Estimates, from a fitted model

For each compound: ML-estimated ionization energy [eV]; ML-estimated coefficient of thermal conductivity [W/(m K)]
BaBiBr$_5$ = 7.19, 0.296
Rb$_9$Na$_3$Ag$_2$Se$_7$ = 3.48, 0.65
Ni$_{0.95}$Pt$_{0.05}$PS$_3$ = 6.32, 5.9
EuBaH$_5$N$_2$Cl$_3$ = 4.65, 1.16
PtI = 5.31, 15.9
Cs$_6$Zn$_3$Ge$_3$Sb$_8$ = 3.39, 0.86
Cd$_9$Na$_5$P$_{12}$Pr$_3$Sn = 4.30, 1.50
InTeCl (space group P4/nmm) = 6.45, 1.07
Sn0.52Zn1.48O2 (space group P63mc) = 6.19, 4.22
K$_2$P$_5$PtC$_4$Br$_7$ = 6.34, 1.05
Ca$_4$GeAs$_2$I$_6$ = 5.28, 0.61
SmMgSeF = 4.51, 2.55
CuCON (space group R3m) = 6.31, 2.11
AgCl$_{0.96}$I$_{0.04}$ = 6.94, 0.64
RbBa$_3$I$_3$Cl$_4$ = 6.55, 0.57
FBr = 8.08, 1.32
Eu$_{0.97}$Sr$_{0.03}$Se (space group Fm-3m, #225) = 4.00, 2.78
MnI = 5.61, 1.72
K$_2$HgTe$_2$ = 4.77, 0.66
BaZn2N2 = 3.56, 3.63
La$_{0.25}$Nd$_{0.75}$Br$_3$ = 7.63, 0.53
Zn$_{1.82}$Sn$_{0.18}$N$_2$ = 5.55, 8.4
CdSe$_{0.9}$Te$_{0.1}$ = 6.34, 3.19
ZnCdGe4P4Se4 = 5.95, 2.44
CdHgP$_4$C$_4$Se$_4$ = 6.12, 1.85
BGeTe3 = 5.17, 1.63
NaCdP = 4.27, 2.43
CsAg2As = 2.94, 0.67